Crystal  Space group  Method  Remark  Estimated E<sub>g</sub> (with SOC) [eV]
KClF  I4/mmm  ML-HSE  -  4.3
strontium samarium platinum oxide (Sr<sub>2</sub>SmPtO<sub>6</sub>)  Cm, #8  ML-r²SCAN+U  4f levels left out  0.0